Estimates for ideal, clean interfaces

We ran ML-r2SCAN+rVV10 on Ba₂PdF₆(100) [Cmce] on Ba₃TiS₅(001) [I4/mcm] and found that its work of separation is 1.2 J/m^2.
We ran ML-r2SCAN+rVV10 on V₃B₄(001) [Immm] on TiO(201̄) [C2/m] and found that its work of separation is 5.6 J/m^2.